- Pd3Sn on diamond(001): ML-r2SCAN with HSE06 band edges (remark: this method failed a lab check) Schottky barrier to the conduction band 4.38 eV
- CuTe/AlN(0001) stack: ML-r2SCAN with HSE06 band edges (remark: this method failed a lab check) Schottky barrier to the conduction band 1.85 eV
- Mo3Si/AlN(000-1) stack: ML-r2SCAN with HSE06 band edges (remark: this method failed a lab check) Schottky barrier to the conduction band 2.36 eV
- Zr2Ga on diamond(001): ML-r2SCAN with HSE06 band edges (remark: this method failed a lab check) Schottky barrier to the conduction band 3.94 eV